Estimated by a model fitted to DFT

ML-estimated HSE06 run on 4H-CSi, Feᵢ-Se_Si associate finished: binding energy (positive if they attract) (Se_Si(+2) + Fe_i(+1) → Se_Si–Fe_i(+3)) = -1.06 eV